Within ML-r²SCAN with HSE06 band edges, AuGa on Ga2AsSb(001) (remark: this method failed a lab check) is found to have a Schottky barrier to the conduction band of 0.24 eV.
Within ML-r²SCAN with HSE06 band edges, Ti₃Cu₄ on top of GaN(0001̄) (remark: this method failed a lab check) is found to have a Schottky barrier to the conduction band of 0.54 eV.
Ca₅Au₃ on top of Ge(100) was studied in ML-r²SCAN with HSE06 band edges (remark: this method failed a lab check), where its Schottky barrier to the conduction band equals 0.27 eV.
Rh on top of AlGaN₂(0001̄) was studied in ML-r²SCAN with HSE06 band edges (remark: this method failed a lab check), where its Schottky barrier to the conduction band equals 2.16 eV.
Within ML-r²SCAN with HSE06 band edges, RhBi₂ on top of Si(100) (remark: this method failed a lab check) is found to have a Schottky barrier to the conduction band of 0.63 eV.
Within ML-r²SCAN with HSE06 band edges, CaMg₂ on top of 6H-SiC(0001) (remark: this method failed a lab check) is found to have a Schottky barrier to the conduction band of 0.97 eV.
Nb₄N₅ on top of Si(111), with segregated Sb was studied in ML-r²SCAN with HSE06 band edges (remark: this method failed a lab check), where its Schottky barrier to the conduction band equals 0.36 eV.
AuAl₂ on top of AlN(0001) was studied in ML-r²SCAN with HSE06 band edges (remark: this method failed a lab check), where its Schottky barrier to the conduction band equals 2.50 eV.
Within ML-r²SCAN with HSE06 band edges, YC2 on AlGaSb2(110) (remark: this method failed a lab check) is found to have a Schottky barrier to the conduction band of 0.32 eV.
Within ML-r²SCAN with HSE06 band edges, TiSb on top of Si(100) (remark: this method failed a lab check) is found to have a Schottky barrier to the conduction band of 0.30 eV.
Within ML-r²SCAN with HSE06 band edges, TiPt₈ on top of 4H-SiC(0001̄) (remark: this method failed a lab check) is found to have a Schottky barrier to the conduction band of 1.01 eV.
Within ML-r²SCAN with HSE06 band edges, Au3Zn on AlGaN2(0001) (remark: this method failed a lab check) is found to have a Schottky barrier to the conduction band of 1.67 eV.
CaBi₂ on top of 4H-SiC(0001̄) was studied in ML-r²SCAN with HSE06 band edges (remark: this method failed a lab check), where its Schottky barrier to the conduction band equals 2.29 eV.
ScFe₂ on top of Ge(110) was studied in ML-r²SCAN with HSE06 band edges (remark: this method failed a lab check), where its Schottky barrier to the conduction band equals 0.44 eV.
PtSb on top of diamond(111) was studied in ML-r²SCAN with HSE06 band edges (remark: this method failed a lab check), where its Schottky barrier to the conduction band equals 4.19 eV.
Within ML-r²SCAN with HSE06 band edges, TiAl₃ on top of α-Ga₂O₃(112̄0) (remark: this method failed a lab check) is found to have a Schottky barrier to the conduction band of 0.03 eV.
Within ML-r²SCAN with HSE06 band edges, ZrZn on top of c-BN(110) (remark: this method failed a lab check) is found to have a Schottky barrier to the conduction band of 3.15 eV.
Within ML-r²SCAN with HSE06 band edges, Ti₂Ga₃ on top of ZnO(0001) (remark: this method failed a lab check) is found to have a Schottky barrier to the conduction band of -0.88 eV.
VIr3 on GaSb(001) was studied in ML-r²SCAN with HSE06 band edges (remark: this method failed a lab check), where its Schottky barrier to the conduction band equals 0.47 eV.
Within ML-r²SCAN with HSE06 band edges, HfRu on ZnTe(110) (remark: this method failed a lab check) is found to have a Schottky barrier to the conduction band of 0.88 eV.
Au3In on 3C-SiC(001) was studied in ML-r²SCAN with HSE06 band edges (remark: this method failed a lab check), where its Schottky barrier to the conduction band equals 0.40 eV.
TiSi₂ on top of GaN(0001) was studied in ML-r²SCAN with HSE06 band edges (remark: this method failed a lab check), where its Schottky barrier to the conduction band equals 0.55 eV.
Within ML-r²SCAN with HSE06 band edges, PdCu₃ on top of 6H-SiC(0001) (remark: this method failed a lab check) is found to have a Schottky barrier to the conduction band of 1.41 eV.
Within ML-r²SCAN with HSE06 band edges, Tl on top of AlGaN₂(0001) (remark: this method failed a lab check) is found to have a Schottky barrier to the conduction band of 1.19 eV.